Values estimated by a neural network for materials that may not exist

When the (0 0 1) triclinic TlCrSnGe$_4$S$_{13}$ surface [P-1] is calculated with ML-DFT-r2SCAN, the ionization energy is 5.96 eV. When the (100) surface of Zn4FeNbO8 [P21/c] is calculated with ML-r2SCAN+U, the ionization energy is 5.95 eV. We ran ML-DFT-r2SCAN on the (1 0 1) triclinic RaZnP$_2$O$_7$ surface [P-1] and found that its ionization energy is 6.67 eV. We ran ML-r2SCAN+rVV10 on the (10-10) surface of Sr3In4O9 [R32] and found that its ionization energy is 4.91 eV. We ran ML-r2SCAN+rVV10 on the (100) surface of BOCl [P21/c] and found that its ionization energy is 8.19 eV. When the (0001) surface of Y2GeBr2 [R-3m] is calculated with ML-r2SCAN+D4, the ionization energy is 4.68 eV. We ran ML-DFT-r2SCAN on the (01-12) ilmenite-type ZnMnO$_3$ surface and found that its ionization energy is 6.40 eV. When the (100) surface of K2SrSnI2Cl4 [P21/c] is calculated with ML-r2SCAN+rVV10, the ionization energy is 6.15 eV. When the (10-11) trigonal BaGe$_8$O$_2$ surface [P-3m1] is calculated with ML-DFT-r2SCAN, the ionization energy is 4.39 eV. We ran ML-DFT-r2SCAN on the (210) surface of KBaRhMoO6 [F-43m] and found that its ionization energy is 4.16 eV. When the (1 0 0) monoclinic ZnHf$_2$O$_5$ surface [C2/c] is calculated with ML-DFT-r2SCAN, the ionization energy is 6.76 eV. We ran ML-DFT-r2SCAN on the (1 0 0) monoclinic ordered Hg$_{0.5}$Cd$_{0.5}$I$_2$ surface [P2/m] and found that its ionization energy is 6.40 eV. When the (10-10) hexagonal MgMn$_4$O$_5$ surface [P6$_3$mc] is calculated with ML-r2SCAN+U, the ionization energy is 4.27 eV. We ran ML-r2SCAN+rVV10 on the (2 4 -1) monoclinic BaRu(BO$_3$)$_2$ surface [P2] and found that its ionization energy is 4.64 eV. When the (2 0 -3) monoclinic Gd$_2$V$_2$O$_2$Se$_3$ surface [C2/m] is calculated with ML-DFT-r2SCAN, the ionization energy is 3.90 eV. We ran ML-r2SCAN+rVV10 on the (3-2-12) rhombohedral HfGeTe$_3$ surface [R-3] and found that its ionization energy is 5.03 eV. We ran ML-r2SCAN+rVV10 on the (0 1 0) monoclinic Tl$_7$Si$_2$AgS$_8$ surface [Cc] and found that its ionization energy is 4.85 eV. When the (1 1 0) triclinic C$_8$H$_{15}$ClFNO$_4$ surface [P-1] is calculated with ML-r2SCAN+rVV10, the ionization energy is 6.50 eV. We ran ML-DFT-r2SCAN on the (21-30) surface of LiBa3GeTe4Br3 [P63] and found that its ionization energy is 4.79 eV. We ran ML-r2SCAN+rVV10 on the (11-20) rhombohedral CaGaSbTe surface [R3m] and found that its ionization energy is 4.38 eV. We ran ML-DFT-r2SCAN on the (1 0 1) tetragonal dimagnesium cobalt pentahydride surface and found that its ionization energy is 2.96 eV. We ran ML-DFT-r2SCAN on the (0 1 0) triclinic K$_2$SnSe$_3$ surface [P-1] and found that its ionization energy is 4.74 eV. We ran ML-DFT-r2SCAN on the (10-12) trigonal LiAgCeBr$_6$ surface [P-31c] and found that its ionization energy is 6.75 eV. When the (1 0 3) tetragonal BaBe$_2$As$_2$ surface [I4/mmm] is calculated with ML-r2SCAN+rVV10, the ionization energy is 3.78 eV. We ran ML-r2SCAN+rVV10 on the (01-12) trigonal KAl$_2$SiAs surface [P-3m1] and found that its ionization energy is 3.43 eV. When the (0001) rhombohedral diyttrium triselenide surface [R-3m] is calculated with ML-r2SCAN+D4, the ionization energy is 6.98 eV. We ran ML-r2SCAN+U on the (0 0 1) orthorhombic SrNiF$_4$ surface [Cmc2$_1$] and found that its ionization energy is 7.06 eV. When the (110) surface of LiSi2BO6 [I-42d] is calculated with ML-DFT-r2SCAN, the ionization energy is 7.50 eV. We ran ML-r2SCAN+rVV10 on the (10-17) surface of CaAl2Te2O2 [R-3m] and found that its ionization energy is 5.30 eV. We ran ML-DFT-r2SCAN on the (1 1 0) orthorhombic Ge$_2$Nb$_2$O$_9$ surface [Pmmn] and found that its ionization energy is 7.79 eV. When the (120) surface of FrK3S2 [Pmc21] is calculated with ML-r2SCAN+rVV10, the ionization energy is 2.67 eV. We ran ML-r2SCAN+U on the (101) surface of LuZnB3O7 [Cmme] and found that its ionization energy is 6.77 eV.